Properties predicted by machine learning for possibly hypothetical materials:

Calculations on monoclinic CaPr2C3 (C2/m, No. 12) with ML-r²SCAN+rVV10 (remark: 4f levels left out) yield an estimated band gap of 0.00 eV.

With ML-r2SCAN, we obtain for cubic PtGe3 (Pm-3m, No. 221) an estimated band gap of 0.00 eV.

With ML-r2SCAN, we obtain for Zr2ScZnMo7 (Im-3m) an estimated band gap of 0.00 eV.

Calculations on monoclinic Pt2BiNi2 (C2/m, No. 12) with ML-r²SCAN+rVV10 yield an estimated band gap of 0.00 eV.

Calculations on cubic RhY6Ba2 (Fm-3m, No. 225) with ML-r2SCAN yield an estimated band gap of 0.00 eV.

Calculations on tetragonal AlFeLaN (P4/nmm, No. 129) with ML-r2SCAN yield an estimated band gap of 0.00 eV.

Calculations on BaCa2ZnO4 (Cmcm) with ML-r2SCAN yield an estimated band gap of 3.58 eV.

Calculations on orthorhombic ScLiO2 (Pca21, No. 29) with ML-r²SCAN+U yield an estimated band gap of 4.72 eV.

With ML-r2SCAN, we obtain for Sc2Ni3Cu2 (I-4m2) an estimated band gap of 0.00 eV.

Calculations on KCoGa6 (P4/mmm) with ML-r²SCAN+rVV10 yield an estimated band gap of 0.00 eV.

Calculations on tetragonal CuNi3Sr2Ge4 (P-4m2, No. 115) with ML-r2SCAN yield an estimated band gap of 0.00 eV.

With ML-r2SCAN, we obtain for rhombohedral AlMg5Ca6 (R32, No. 155) an estimated band gap of 0.00 eV.

With ML-r2SCAN, we obtain for tetragonal Pd3Si (P-4b2, No. 117) an estimated band gap of 0.00 eV.

With ML-r2SCAN, we obtain for rhombohedral InZnP (R-3m, No. 166) an estimated band gap of 0.00 eV.

Calculations on tetragonal PdNi4H5 (I4/m, No. 87) with ML-r2SCAN yield an estimated band gap of 0.00 eV.

With ML-r2SCAN, we obtain for monoclinic TaPu2Sr3N6 (C2/m, No. 12) an estimated band gap of 0.00 eV.